Properties predicted by machine learning (not calculations):

crystal & symmetry & case & functional & remark & result \\
\hline
Co$_{3}$Lu & I4/mmm & (001) surface plane & ML-r²SCAN+rVV10 & - & electron work function 3.36 eV \\
LiNiScSn & F-43m & Cr at the Li position (Cr$_\text{Li}$) & ML-DFT-HSE06 & further charges may be stable & acceptor ionization energy (0/-) 0.29 eV \\
Al$_{3}$Mg$_{6}$Tl & C2/m & - & ML-DFT-r2SCAN & - & predicted VBM–CBM gap 0.00 eV \\
BiO$_{48}$Sb$_{31}$ & P1 & (001) surface plane & an ML model of the study of adsorption in HSE06+D4 (starting from r²SCAN's structures) & - & E$_{ads}$(H) from HSE06+D4 0.27 eV \\